A fitted model's guesses for known or invented materials (not first-principles results):

Na3MoP3 (space group Cc) by ML-r²SCAN => hole effective mass mp* 1.60 m0
IrPd6Zr (space group P4/mmm), (201)-oriented surface by ML-r²SCAN => work function φ 4.74 eV
monolayer WSSe (Se side down) on HfTe2 by ML-r2SCAN+rVV10 with HSE06 band edges (remark: this method failed a lab check) => n-SBH 1.53 eV
Y3TlN2 (space group P63/mmc), (10-11)-oriented surface by ML-r²SCAN => work function φ 3.05 eV
Tl2NpO2Cl4 (space group C2/m) by ML-r2SCAN+rVV10 => hole effective mass mp* 4.8 m0
HfTiO4 (space group P2/m) by ML-r2SCAN+rVV10 (remark: without LO-TO splitting) => highest phonon wavenumber at q = 0 (without LO–TO splitting) 790 cm-1
MoRu on amorphous ZrO2 with 2 O/nm² between them by ML-r²SCAN (remark: a learned potential made the glass; this method failed a lab check) => effective work function 4.28 eV
NaScC2O6 (space group C2/c) by ML-r²SCAN => CBM effective mass 2.17 m0